{"formula": "InGaAs (56.25% In)/In0.0625Al0.9375As0.875Sb0.125 on InP(001)", "xc": "ML-HSE06+SOC", "remark": "this method failed a lab check", "conduction-band edge of In0.0625Al0.9375As0.875Sb0.125 above that of In0.5625Ga0.4375As [eV]": 0.73}